Machine-learning estimates, not calculations

film of orthorhombic AuSn₄(010) on hexagonal Co(101̄0)
functional: estimated r2SCAN+rVV10
work of separation: 2.6 J/m²

film of cubic LaRh₂(100) on cubic Au(100)
functional: estimated r2SCAN+rVV10
work of separation: 2.8 J/m²

film of cubic SiGe(110) on trigonal CaCd₂Sb₂(0001)
functional: estimated r2SCAN+rVV10
work of separation: 1.1 J/m²

film of orthorhombic LaLuO₃(100) on cubic CdS(110)
functional: estimated r2SCAN+rVV10
work of separation: 1.2 J/m²

P63/mmc Na3As(0001) on R-3c InF3(0001)
functional: estimated r2SCAN+rVV10
work of separation: 1.5 J/m²

film of hexagonal ZrTe(101̄0) on rhombohedral AgScO₂(0001)
functional: estimated r2SCAN+rVV10
remark: this method failed a lab check: work of separation
work of separation: 1.1 J/m²

film of hexagonal Zr₅Ge₃(101̄0) on monoclinic Bi₂In₄S₉(100)
functional: estimated r2SCAN+rVV10
remark: this method failed a lab check: work of separation
work of separation: 1.9 J/m²

film of tetragonal TaNi₂(001) on rhombohedral Bi₃Se₄(0001)
functional: estimated r2SCAN+rVV10
work of separation: 2.3 J/m²

film of cubic TiRu(110) on hexagonal Ni₃N(0001)
functional: estimated r2SCAN+rVV10
work of separation: 4.8 J/m²

film of cubic Pd₃Sn(111) on hexagonal Nd(0001)
functional: estimated r2SCAN+rVV10
work of separation: 3 J/m²

film of cubic TbAs(100) on cubic LaAlO₃(110)
functional: estimated r2SCAN+rVV10
remark: this method failed a lab check: work of separation
work of separation: 0.9 J/m²

film of monoclinic TaTe₂(201̄) on cubic PrMg₂(111)
functional: estimated r2SCAN+rVV10
work of separation: 1.6 J/m²

film of orthorhombic IrGe(001) on cubic CsPbF₃(100)
functional: estimated r2SCAN+rVV10
remark: this method failed a lab check: work of separation
work of separation: 0.7 J/m²

film of tetragonal In(001) on orthorhombic Ca₃AsN(100)
functional: estimated r2SCAN+rVV10
remark: this method failed a lab check: work of separation
work of separation: 1 J/m²

film of rhombohedral CaCN₂(011̄2) on orthorhombic MgGeN₂(010)
functional: estimated r2SCAN+rVV10
work of separation: 0.9 J/m²

film of trigonal Ti₆O(0001) on rhombohedral PtCoO₂(0001)
functional: estimated r2SCAN+rVV10
work of separation: 8.5 J/m²

film of cubic VRh₃(111) on trigonal CaI₂(0001)
functional: estimated r2SCAN+rVV10
remark: this method failed a lab check: work of separation
work of separation: 0.4 J/m²

film of rhombohedral Ba₂BiSbO₆(101̄1) on rhombohedral RbTmO₂(0001)
functional: estimated r2SCAN+rVV10
work of separation: 0.8 J/m²

film of tetragonal BaCu₂O₂(001) on tetragonal HfO₂(001)
functional: estimated r2SCAN+rVV10
work of separation: 1 J/m²

film of tetragonal La₂BiO₂(103) on rhombohedral RbHoSe₂(101̄4)
functional: estimated r2SCAN+rVV10
remark: this method failed a lab check: work of separation
work of separation: 1 J/m²

film of orthorhombic Ru₄Si₃(001) on cubic VH₂(111)
functional: estimated r2SCAN+rVV10
work of separation: 2.9 J/m²

film of cubic Rb₂PbCl₆(111) on orthorhombic Sr₂PdO₃(001)
functional: estimated r2SCAN+rVV10
work of separation: 0.7 J/m²

film of orthorhombic ZrSi₂(010) on rhombohedral MoB₂(101̄4)
functional: estimated r2SCAN+rVV10
work of separation: 3.2 J/m²

film of orthorhombic ZrGe(001) on cubic YH₂(111)
functional: estimated r2SCAN+rVV10
work of separation: 1.6 J/m²

film of cubic TiRu(100) on orthorhombic Mo₂C(101)
functional: estimated r2SCAN+rVV10
work of separation: 5.5 J/m²

Mo(110) on Si3N4(0001) (β-silicon nitride structure)
functional: estimated r2SCAN+rVV10
remark: this method failed its lab check
work of separation: 3.2 J/m²

film of cubic YAg(110) on rhombohedral CaCN₂(011̄2)
functional: estimated r2SCAN+rVV10
remark: this method failed a lab check: work of separation
work of separation: 0.9 J/m²

film of rhombohedral PtCoO₂(0001) on orthorhombic InGaN₂(100) [wurtzite (11-20)]
functional: estimated r2SCAN+rVV10
remark: this method failed a lab check: work of separation
work of separation: 3.6 J/m²

film of orthorhombic Sr₃SiO(100) on tetragonal RuIn₃(101)
functional: estimated r2SCAN+rVV10
work of separation: 1.7 J/m²

film of cubic Pt(111) on orthorhombic Sr₂SnS₄(010)
functional: estimated r2SCAN+rVV10
remark: this method failed a lab check: work of separation
work of separation: 1.1 J/m²

Sn-terminated orthorhombic perovskite-structured CaSnO₃(010) with a Be(0001) overlayer
functional: estimated r2SCAN+rVV10
remark: this method failed a lab check: a work of adhesion's change between two substrates
work of separation: 2.3 J/m²

P-3m1 Ti2O(01-11) on P4/mbm Ta3B2(100)
functional: estimated r2SCAN+rVV10
work of separation: 3.7 J/m²